Machine-learning estimates for known or invented materials:

Formula; Symmetry; Case; Method; Remark; (1+/0) charge transition level above the VBM [eV]
monoclinic gadolinium aluminum oxide Gd4Al2O9; P2_1/c, no. 14; Gd self-interstitial; ML-DD-RSH-CAM; further charges may be stable; 6.39
rhombohedral TeSe2; R-3m, no. 166; substitutional F on the Te site; ML-DFT-HSE06; further charges may be stable; 0.35
LaAs2; Cc; Mo on As's site; ML-DFT-HSE06; further charges may be stable; 0.49
orthorhombic RaCO3; Pmmn, no. 59; substitutional F on the O site; ML-r²SCAN with HSE06 band edges; further charges may be stable; 3.46
tetragonal strontium tungsten oxide SrWO4; P4/nbm, no. 125; substitutional N on the O site; ML-r²SCAN with HSE06 band edges; further charges may be stable; 1.89
Sr2P2TeO9; P-1; O vacancy; ML-DD-RSH-CAM; further charges may be stable; 4.11
orthorhombic calcium magnesium molybdenum nitride CaMg2MoN4; Pmn2_1, no. 31; substitutional Re on the Mo site; ML-r²SCAN with HSE06 band edges; further charges may be stable; 3.01
orthorhombic CdCu2SiTe2S2; Fmm2, no. 42; substitutional Er on the Cu site; ML-DFT-HSE06; "further charges may be stable; 4f levels left out"; 1.08
monoclinic ordered Hf0.5Zr0.5O2; P2_1, no. 4; O vacancy; ML-r²SCAN with HSE06 band edges; further charges may be stable; 4.02
tetragonal In3CuP2Te2; P-4m2, no. 115; substitutional vanadium on the Cu site; ML-r²SCAN+rVV10 with HSE06 band edges; further charges may be stable; 0.77
orthorhombic ordered Cs0.5K0.5GaO2; Pbca, no. 61; Cs antisite on the Ga site; ML-r²SCAN with HSE06 band edges; further charges may be stable; 1.50
BiScTe3; R3m; Ho on Sc's site; ML-DFT-HSE06; "further charges may be stable; 4f levels left out"; 0.01
monoclinic As2Se3; C2/m, no. 12; substitutional Sn on the As site; ML-r²SCAN+rVV10 with HSE06 band edges; further charges may be stable; 0.61
tetragonal CdNd2O2Se2; P4_2/nmc, no. 137; Cd vacancy; ML-DFT-HSE06; "further charges may be stable; 4f levels left out"; 0.41
orthorhombic tin selenide SnSe; Pnma, no. 62; substitutional Er on the Sn site; ML-r²SCAN+rVV10 with HSE06 band edges; "further charges may be stable; 4f levels left out"; 1.01
MgGeN2; I-42d; Al on Mg's site; ML-DFT-HSE06; further charges may be stable; 3.94
orthorhombic sodium bismuth sulfide NaBiS2; Ccc2, no. 37; substitutional N on the S site; ML-DFT-HSE06; further charges may be stable; 0.21
Si3N4; P63/m; Si on N's site; ML-DFT-HSE06; further charges may be stable; 3.69
tetragonal InBF4; P4/mbm, no. 127; B vacancy; ML-r²SCAN with HSE06 band edges; further charges may be stable; 1.02
monoclinic scandium rhenium oxide Sc5Re2O12; C2/m, no. 12; O self-interstitial; ML-DFT-HSE06; further charges may be stable; 0.36
monoclinic MgSiO3; C2/c, no. 15; substitutional N on the O site; ML-r²SCAN with HSE06 band edges; further charges may be stable; 1.04
monoclinic cesium rubidium neptunium sulfide CsRbNpS3; C2/c, no. 15; Np vacancy; ML-r²SCAN+rVV10 with HSE06 band edges; further charges may be stable; 0.80
orthorhombic Cd2HgSeS2; Cmc2_1, no. 36; substitutional Y on the Cd site; ML-DFT-HSE06; further charges may be stable; 1.37
triclinic ordered Ga1.5Al0.5O3; P-1, no. 2; substitutional Pd on the Ga site; ML-DFT-HSE06; further charges may be stable; 2.18